CaO$_6$PtRa$_3$ (Pm) was studied in ML-r²SCAN, where its polaron-renormalised hole mass equals 6.6 m0. ordered BaAl$_{0.25}$In$_{1.75}$Te$_4$ (P2) was studied in ML-r²SCAN+rVV10 and r²SCAN, where its polaron-renormalised hole mass equals 0.94 m0. Within ML-r²SCAN, CaK$_2$O$_{12}$V$_4$ (P4/nbm) is found to have a polaron-renormalised hole mass of 12.8 m0. Within ML-r²SCAN, NdS$_6$Y$_3$ (P2$_1$/m) is found to have a polaron-renormalised hole mass of 1.07 m0.